MgO2 (Cc)
functional: ML-r2SCAN+U
transverse sound speed: 4.68 km/s